Learned estimates of DFT results for materials that may not exist.

ML-r2SCAN+rVV10 with HSE06 band edges predicts that P-43m Cu3VS4(110) covered by P6/mmm ThIr5(0001) (remark: this method failed a lab check) has a p-type SBH of 1.28 eV. ML-r2SCAN+rVV10 with HSE06 band edges predicts that Pa-3 RuTe2(110) covered by I4/mmm In(101) (remark: this method failed a lab check) has a p-type SBH of 0.94 eV. ML-r2SCAN+rVV10 with HSE06 band edges gives I-42d CuInS2(101) covered by I4/mmm MoSi2(001) (remark: this method failed a lab check) a p-type SBH of 0.96 eV. ML-r2SCAN+rVV10 with HSE06 band edges predicts that P21/m HfTe3(001) on Fm-3m NaF(100) (remark: this method failed a lab check) has a p-type SBH of 3.52 eV. ML-r2SCAN+rVV10 with HSE06 band edges predicts that Pnnm FeAs2(010) covered by Pm-3m ScPt(110) (remark: this method failed a lab check) has a p-type SBH of 0.99 eV. ML-r2SCAN+rVV10 with HSE06 band edges predicts that I4/mmm Pt2Si(100) on P63mc InN(11-20) (remark: this method failed a lab check) has a p-type SBH of 1.35 eV. ML-r2SCAN+rVV10 with HSE06 band edges predicts that Pnma Ca3SiO(110) covered by Fm-3m Ag(110) (remark: this method failed a lab check) has a p-type SBH of -0.16 eV. ML-r2SCAN+rVV10 with HSE06 band edges gives I4/mmm Sr4Sb2O(001) covered by P-62m Pd2Ge(10-10) (remark: this method failed a lab check) a p-type SBH of 0.71 eV. ML-r2SCAN+rVV10 with HSE06 band edges gives Fm-3m Al(110) on I4/mmm XeF2(101) (remark: this method failed a lab check) a p-type SBH of 2.86 eV. ML-r2SCAN+rVV10 with HSE06 band edges predicts that Fm-3m NiO(100) covered by Cmcm NiB(010) (remark: this method failed a lab check) has a p-type SBH of 1.90 eV. ML-r2SCAN+rVV10 with HSE06 band edges gives Pnma SrSnO3(010) covered by I4/mmm TiAl3(001) (remark: this method failed a lab check) a p-type SBH of 3.55 eV. ML-r2SCAN+rVV10 with HSE06 band edges gives P6/mmm TaB2(0001) on R-3m Ba3V2O8(0001) (remark: this method failed a lab check) a p-type SBH of 3.22 eV.